Surrogate-model predictions for real and hypothetical materials (not calculations):

Compound; Space group; Functional; Result
cubic Mg3Sn3Hg4Pd2(311) slab; Fd-3m, no. 227; an ML model of the study of adsorption in HSE06 (starting from r2SCAN's structures); ΔE_ads(CO) at the HSE06 level -0.6 eV
1L-InSe supported on Tl(10-10); -; ML-r2SCAN+rVV10; unrelaxed work of separation W_sep 0.4 J/m^2